Every entry in this file is a machine-learned estimate of what the listed functional would return, not a calculated or measured result. Some random noise has been added.

Our ML-predicted HSE06 estimate of the Eb for neutral pair from neutral constituents (isolated defects minus complex) for N on C's site next to interstitial Au in C (Fd-3m) is 4.6 eV.
For the complex formed by a silver interstitial defect and substitutional bismuth on the oxygen site in alpha-Al2O3, the ML-predicted HSE06 E_bind for neutral defects (> 0 is attractive) is about 4.7 eV.
Method: ML-predicted HSE06; property: association energy for neutral pair from neutral constituents (isolated defects minus complex); structure: Te on S's site next to interstitial Ta in 2H-WS2 (P63/mmc); value: 0.2 eV.
For Ru on Ge's site next to interstitial Ru in alpha-quartz GeO2 (P3121), the ML-predicted HSE06 pairing energy (neutral defects, positive means attraction) is 4.5 eV.
For a system consisting of the Hf_Be-Na_i associate in wurtzite BeO (P6_3mc), the ML-predicted HSE06 association energy for neutral defects (energy cost of separating the pair) is -0.21 eV.
Turning to the nearest-neighbour pair of an adsorbed Mn atom and an added H atom on top of the layer in 1L-WS₂, the ML-predicted HSE06 binding energy (energy released when two neutral defects form a neutral pair) amounts to about 2.3 eV.
Using ML-predicted HSE06, we find that the binding energy (energy released on pairing) for neutral pair from neutral constituents for interstitial Pd next to interstitial Ru in theta-Al2O3 (C2/m) is about 1.7 eV.
The ML-predicted HSE06 prediction for the neutral binding energy (referenced to the two isolated neutral defects, positive if pairing is favoured) of a complex of an extra Cr atom on the monolayer and the Li_Te substitutional defect at nearest-neighbour separation in 1L-MoTe₂ is 0.4 eV.
For a defect pair of Te at the O position and Sb at the O position in cubic yttrium oxide (#206), the ML-predicted HSE06 Eb for neutral defects (positive if bound) is 0.5 eV.
As for an interstitial copper atom complexed with an interstitial platinum atom in corundum (Al2O3), the pair binding energy for neutral defects (energy released on pairing) with ML-predicted HSE06 comes out at 2.0 eV.
The predicted binding energy (positive if they attract) (between neutral defects) for a pair made of Ag replacing Sc and H replacing O in cubic scandium oxide, using ML-predicted HSE06, is 1.82 eV.
This section concerns Si-site vanadium adjacent to Zn in an interstitial position in sinoite (disilicon dinitride oxide), whose pairing energy for neutral defects (energy cost of separating the pair) in ML-predicted HSE06 is 1.9 eV.
The ML-predicted HSE06 data give the Eb for neutral pair from neutral constituents (energy cost of separating the pair) for a tellurium-on-phosphorus substitution neighboring a sulfur-on-phosphorus substitution in zinc blende indium monophosphide as 0.03 eV.
For substitutional F on the S site next to Si at a site normally held by S in 1L-WS₂, the ML-predicted HSE06 pair dissociation energy (energy needed to split the neutral pair into isolated neutral defects) is 1.8 eV.
